{"compound": "crystalline Nb3Pd on amorphous ZrO2", "method": "ML-DFT-r2SCAN", "remark": "a learned potential made the glass; this method failed a lab check", "effective work function [eV]": 3.8}
{"compound": "KAuF₃", "space_group": "C2/m", "method": "ML-r2SCAN and r2SCAN+rVV10", "static dielectric constant": 8}